Estimates, from a fitted model

Table. ML-estimated band gap [electronvolts].
Ag$_2$Eu$_3$O$_8$Si$_2$ | 2.4
CsLiSe$_2$Zn | 3.2
Tb$_3$AsSe$_5$Cl$_2$ | 1.8
GaN0.99S0.01 | 3.3
AlTlCd$_2$GeS$_6$ | 2.9
Rb$_{10}$Hg$_4$Sn$_4$S$_{17}$ | 2.6
KLuSiS$_4$ | 3.6
tetragonal Cd$_{12}$Si$_{17}$(Co$_4$O$_{29}$)$_2$ [P-4] | 3.2